Estimated by a model fitted to DFT

{"formula": "P-6m2 WC(11-20) on P63/mmc AgCoO2(0001)", "xc": "ML-estimated r²SCAN+rVV10", "remark": "this method failed a lab check: work of separation", "work of separation (WoS) [J/m^2]": 2.7}